Learned estimates of DFT results for materials that may not exist (not simulated directly):

Q: What does ML-r2SCAN with HSE06 band edges give for O vacancy in Mg4Zn4TeO7 in C2/c (in the growth that favours it most) (remark: further charges may be stable)?
A: The E_form (EF at midgap) is 1.70 eV.